Machine-learning estimates for possibly hypothetical materials.

* Ac2Hf12ScRh15 (space group C2): ML-DFT-r2SCAN transverse sound speed 1.80 km/s
* Sc7Zn3N2 (space group I4/mmm): ML-DFT-r2SCAN transverse sound speed 4.05 km/s
* CeSn3O8 (space group P1): ML-DFT-r2SCAN transverse sound speed 3.25 km/s
* Ca4Sn2BiSbS11 (space group Cm): ML-DFT-r2SCAN transverse sound speed 2.19 km/s
* Hf3Y(GaO3)3 (space group R-3): ML-DFT-r2SCAN transverse sound speed 2.40 km/s
* Sc2Ti8Ga13Au4 (space group Pm): ML-DFT-r2SCAN transverse sound speed 2.74 km/s
* BaCu2InSe4 (space group I222): ML-r²SCAN+rVV10 transverse sound speed 1.80 km/s
* CaNi2Rh2 (space group I4/mmm): ML-DFT-r2SCAN transverse sound speed 2.69 km/s